Machine-learning estimates, not calculations

{"formula": "SiC", "sg": "P63mc", "case": "Co migration by the vacancy mechanism, 4H, on C's site, paired with a vacancy of C, charge 0", "xc": "ML-predicted r2SCAN", "activation energy for migration [eV]": 4.16}
{"formula": "tetragonal GeO2", "case": "interstitial H atom directly beside a single Ga atom replacing O", "xc": "ML-estimated HSE06", "remark": "shallow levels aren't counted", "location of ε(+4/+2) above the valence band edge [eV]": 1.4}
{"formula": "HfZrO4", "sg": "Pc", "case": "rhenium substituting for zirconium beside a manganese atom occupying a hafnium site, an ordered alloy", "xc": "ML-predicted HSE06", "binding energy (positive if they attract) (Mn_Hf(-3) + Re_Zr(-1) → Mn_Hf–Re_Zr(-4)) [eV]": 0}
{"formula": "cubic diamond (C)", "case": "P on C's site next to interstitial Be", "xc": "estimated HSE06", "remark": "shallow levels aren't counted", "+2/+1 level relative to the VBM [eV]": 1.99}
{"formula": "zinc-blende GaSb", "case": "substitutional As on the Ga site next to substitutional Hf on the Ga site", "xc": "ML-estimated HSE06", "remark": "shallow levels aren't counted", "+3/+2 ionization level above the VBM [eV]": 0}
{"formula": "diamond cubic Si", "sg": "Fd-3m", "case": "Bi_Si-Cr_i complex", "xc": "ML-predicted HSE06", "remark": "shallow levels aren't counted", "ε(+2/+1) above the valence band maximum [eV]": 0.53}
{"formula": "rhombohedral LiTaO3", "case": "S atom at an interstitial site with charge +2", "xc": "ML-predicted HSE06", "diffusion barrier [eV]": 1.44}
{"formula": "β-Si3N4", "case": "Sc-on-Si substitution as a nearest neighbour of Lu substituting for Si", "xc": "estimated HSE06", "charge-conserving binding energy for Lu_Si(0) + Sc_Si(-1) → Lu_Si–Sc_Si(-1) [eV]": 0.16}
{"formula": "rock-salt MgO", "case": "single Ca atom replacing Mg and As at a site normally held by Mg on neighbouring sites", "xc": "ML-HSE06", "neutral complex dissociation energy [eV]": 0.24}
{"formula": "hexagonal La2O3", "sg": "P-3m1", "case": "Fe at a site normally held by La in the first coordination shell of the Sr-on-La substitution", "xc": "surrogate HSE06", "remark": "shallow levels aren't counted", "thermodynamic -1/-2 level above the valence band [eV]": 2.88}
{"formula": "crystalline InGaZnO4, with Ga and Zn ordered in rows", "case": "O at an interstitial site paired with the Hf-on-Zn substitution at nearest-neighbour distance", "xc": "estimated HSE06", "remark": "shallow levels aren't counted", "transition level above valence band (+2/0) [eV]": 1.78}
{"formula": "ZnTe", "case": "N atom at an interstitial site [+1], zinc-blende", "xc": "surrogate r2SCAN", "diffusion barrier [eV]": 0.78}
{"formula": "wurtzite GaN", "case": "substitutional Hf on the Ga sublattice paired with an extra, interstitial Mn atom", "xc": "ML-HSE06", "remark": "shallow levels aren't counted", "transition level above valence band (+4/+3) [eV]": 0.07}
{"formula": "germanium", "case": "complex of substitutional Na on the Ge site and Sn at a site normally held by Ge at nearest-neighbour separation", "xc": "surrogate HSE06", "remark": "shallow levels aren't counted", "transition level above valence band (0/-1) [eV]": 0.03}
{"formula": "α-SnO", "case": "N_O substitutional defect directly beside Hf substituting for Sn", "xc": "ML-estimated HSE06", "remark": "shallow levels aren't counted", "charge transition level (0/-1) below the conduction band minimum [eV]": 0.38}
{"formula": "zinc-blende GaP", "case": "La substituting Ga and migrating via a Ga vacancy with charge -3", "xc": "ML-r2SCAN", "energy barrier for diffusion (excluding formation) [eV]": 2.46}
{"formula": "alpha-Al2O3", "sg": "R-3c", "case": "Fe_Al-Y_Al pair", "xc": "ML-estimated HSE06", "reaction energy gain for Fe_Al(0) + Y_Al(0) → Fe_Al–Y_Al(0) [eV]": 0.17}
{"formula": "zircon, ZrSiO4", "case": "first-neighbour pair formed by a vacancy left by a missing O atom and substitutional Mo on the Si site", "xc": "ML-HSE06", "pair binding energy (Mo_Si(+1) + v_O(0) → Mo_Si–v_O(+1)) [eV]": 1.77}
{"formula": "wurtzite AlN", "case": "Ag on Al's site next to B on Al's site", "xc": "ML-HSE06", "binding energy for all-neutral constituents [eV]": 0.64}
{"formula": "cubic BAs", "sg": "F-43m", "case": "Re at a B site beside substitutional O on the As sublattice", "xc": "ML-estimated HSE06", "remark": "shallow levels aren't counted", "distance of the +1/0 level below the conduction band [eV]": 0.67}
{"formula": "α-BeO", "case": "Li_Be-Re_Be pair", "xc": "surrogate HSE06", "remark": "shallow levels aren't counted", "depth of the -1/-2 level below the CBM [eV]": 1.68}
{"formula": "sinoite (Si2N2O)", "case": "1NN complex of Cr at an interstitial site with a vacant Si site", "xc": "ML-HSE06", "remark": "shallow levels aren't counted", "-3/-4 transition level relative to the CBM (downward) [eV]": 0.11}
{"formula": "monoclinic ZrO2", "sg": "P21/c", "case": "extra N atom between lattice sites as a nearest neighbour of the Re-on-Zr substitution", "xc": "surrogate HSE06", "remark": "shallow levels aren't counted", "transition level below conduction band (0/-1) [eV]": 1.65}
{"formula": "Y3Al5O12", "case": "mobile interstitial Cd with charge +2, garnet", "xc": "ML-estimated r2SCAN", "migration energy [eV]": 0.64}